Rough figures, taken from calculations and perturbed at random

At the approximate HSE06 level, the nearest-neighbour configuration of Zr on the Al sublattice and an extra H atom between lattice sites in alpha-Al2O3 (R-3c) shows a depth of the 0/-1 level below the CBM of 1.41 eV. According to approximate HSE06, substitutional N on the C site paired with substitutional S on the C site at nearest-neighbour distance in C (Fd-3m) (remark: N_C–S_C(-1) has rearranged away from the named sites; N_C–S_C(-2) has rearranged away from the named sites; at or just beyond a band edge in HSE06) has a -1/-2 level below the conduction band minimum of -0.09 eV.